Values estimated by a neural network for real and hypothetical materials

Compound  Space group  Case  Method  Ionization potential [eV]
Rb3GdMgHfO6  #5  (001) face, from the bulk band edges  ML-HSE06  2.34
CoFeO3  #1  (100) face, from the bulk band edges  ML-HSE06  7.14
NbVO5  #14  (10-1) face, from the bulk band edges  ML-r2SCAN  9.18
Sr4SbNSe  #107  (100) face, from the bulk band edges  ML-r2SCAN  2.99
CeTi3O8  #2  (01-1) face, from the bulk band edges  ML-HSE06  8.24
Zn2PF  #141  (101) face, from the bulk band edges  ML-HSE06  5.46
SrMnO2S  Cmcm  (131) surface, from the bulk band edges  ML-HSE06  5.98
MoO2Cl2  Pmm2  (110) surface, from the bulk band edges  ML-HSE06  8.69